{"compound": "Hf2TiAu3", "space_group": "Cmmm", "method": "ML-r2SCAN", "stiffness coefficient c12 [GPa]": 117}
{"compound": "Rh5Zr3", "space_group": "Pbam", "method": "ML-r2SCAN", "stiffness coefficient c12 [GPa]": 159}
{"compound": "Ga3PbSe2S2", "space_group": "C2/c", "method": "ML-r2SCAN+rVV10", "stiffness coefficient c12 [GPa]": 23}
{"compound": "BiNi3O6", "space_group": "Pmm2", "method": "ML-r2SCAN+U", "stiffness coefficient c12 [GPa]": 106}
{"compound": "Mo6Pd8Te6Zn3", "space_group": "P1", "method": "ML-r2SCAN+rVV10", "stiffness coefficient c12 [GPa]": 73}
{"compound": "barium aluminum oxide", "space_group": "Cmc21", "method": "ML-r2SCAN+U and HSE06", "stiffness coefficient c12 [GPa]": 59}
{"compound": "CeP2Pd5", "space_group": "Immm", "method": "ML-r2SCAN", "stiffness coefficient c12 [GPa]": 107}
{"compound": "Al4Be2La6O18V", "space_group": "P63", "method": "ML-r2SCAN+U", "stiffness coefficient c12 [GPa]": 97}